Estimated by a model fitted to DFT

Calculations on Pnma ZrGe(110) on Fm-3m CaS(100) with estimated r²SCAN+rVV10 (remark: this method failed a lab check: work of separation) yield a separation work of 0.74 J m-2. With estimated r²SCAN+rVV10, we obtain for P6/mmm ThNi2(10-10) on Fddd TiGe2(111) a separation work of 3.85 J m-2. Calculations on a film of fcc Pd(100) on rhombohedral IrF₃(10-11) with estimated r²SCAN+rVV10 (remark: this method failed a lab check: work of separation) yield a separation work of 1.8 J m-2. Calculations on F-43m AlP(111)A on P-3m1 ZrS2(0001) with estimated r²SCAN+rVV10 yield a separation work of 0.77 J m-2. Calculations on P42/mnm MoO2(001) on Fm-3m LuN(100) with estimated r²SCAN+rVV10 (remark: this method failed a lab check: work of separation) yield a separation work of 2.07 J m-2. With estimated r²SCAN+rVV10, we obtain for Sn(100) on Nb2C(01−11) (anti-CdI2 structure) (remark: this method has passed no lab check, and failed one on pairs that react) an ideal work of separation (W_sep) of 2.27 J m-2. Calculations on a film of kagome CoSn(10-10) on tetragonal CaO₂(001) with estimated r²SCAN+rVV10 (remark: this method failed a lab check: work of separation) yield a separation work of 2.62 J m-2. Calculations on a film of cubic TmMg(110) on C15 YPt₂(100) with estimated r²SCAN+rVV10 yield a separation work of 3.34 J m-2. With estimated r²SCAN+rVV10, we obtain for Fm-3m Ag(111) on I4/mcm Ta5Si3(211) a separation work of 2.39 J m-2. With estimated r²SCAN+rVV10, we obtain for a film of half-Heusler TmNiSb(100) on cuprite Cu₂O(110) a separation work of 2.36 J m-2. With estimated r²SCAN+rVV10, we obtain for a film of hexagonal Zr₅Al₃C(0001) on α-Cr₂O₃(0001) (remark: this method failed a lab check: work of separation) a separation work of 3.52 J m-2. Calculations on Fm-3m PbS(100) on P21/c ZrO2(110) with estimated r²SCAN+rVV10 yield a separation work of 0.88 J m-2. Calculations on a film of pyrite-type PdSb₂(110) on trigonal SnS₂(0001) with estimated r²SCAN+rVV10 (remark: this method failed a lab check: work of separation) yield a separation work of 0.54 J m-2. With estimated r²SCAN+rVV10, we obtain for I-42d MgSiAs2(001) on I4/mmm Sr2ZnN2(001) a separation work of 0.56 J m-2. With estimated r²SCAN+rVV10, we obtain for Im-3m Cs(111) on Im-3m Cr(111) a separation work of 0.63 J m-2. Calculations on Zn(0001) bonded to SrSnO₃(001) (orthorhombic perovskite type) with estimated r²SCAN+rVV10 (remark: this method failed a lab check: a work of adhesion's change between two substrates) yield an ideal work of separation (W_sep) of 1.21 J m-2. Calculations on a film of hexagonal MnSb(10-10) on cubic RbH(110) with estimated r²SCAN+rVV10 (remark: this method failed a lab check: work of separation) yield a separation work of 0.77 J m-2. Calculations on a film of hexagonal Ti₂AlC(0001) on bcc Nb(111) with estimated r²SCAN+rVV10 yield a separation work of 3.86 J m-2. Calculations on a film of delafossite CuCrO₂(1-102) on rhombohedral TlBiS₂(0001) with estimated r²SCAN+rVV10 yield a separation work of 0.4 J m-2. Calculations on a film of CrB-type TaB(010) on wurtz-stannite Cu₂CdSiS₄(110) with estimated r²SCAN+rVV10 (remark: this method failed a lab check: work of separation) yield a separation work of 2.52 J m-2. With estimated r²SCAN+rVV10, we obtain for Fm-3m Al(100) on Pm-3m Ti3AlN(100) a separation work of 3.08 J m-2. Calculations on a film of cubic TaIr₃(111) on rhombohedral B₁₃C₂(0001) with estimated r²SCAN+rVV10 yield a separation work of 5.59 J m-2. Calculations on Im-3m Na(110) on Fd-3m YIr2(110) with estimated r²SCAN+rVV10 yield a separation work of 1.58 J m-2. Calculations on a film of cubic Nb₃Ge(111) on rhombohedral KLaO₂(0001) with estimated r²SCAN+rVV10 (remark: this method failed a lab check: work of separation) yield a separation work of 0.51 J m-2.